Crystal; Symmetry; Theory; Estimated energy gap [eV]
CoLi2Si3; P63/mmc; ML-r2SCAN meta-GGA; 0.00
Co2MoTiGe2; P-42c; ML-GW (G0W0 from HSE06); 0.66